- Ca$_{2}$O$_{4}$Si (Imma, orthorhombic): ML-r2SCAN hydrostatic bulk modulus 121 GPa
- Eu$_{2}$In$_{2}$MgO$_{6}$ (C2/m, monoclinic): ML-r2SCAN+U magnon bandwidth 4 meV
- FrH$_{2}$Na (P4/nmm, tetragonal): ML-r2SCAN electron Frohlich coupling 2.0
- CGa$_{2}$OTi$_{4}$ (P-3m1, trigonal): ML-r2SCAN interband ε2 (2 eV) 22
- NiRu$_{3}$Sc$_{4}$ (I4/mmm, tetragonal): ML-r2SCAN (remark: probably metallic, and in good metals electrons carry most of the heat) minimum lattice thermal conductivity 1.0 W/(m K)
- Ia-3 Pr2O3(110) on Fm-3m LuN(100): ML-r2SCAN+rVV10 with HSE06 band edges (remark: 4f levels left out) conduction offset (film less substrate) 1.3 eV
- Al$_{2}$In$_{3}$La (P6/mmm, hexagonal): ML-r2SCAN least unscreened plasma energy over polarisations 5.2 eV
- Pb$_{6}$Sb$_{4}$Zn$_{15}$ (Pnma, orthorhombic): ML-r2SCAN mean sound speed 2.0 km/s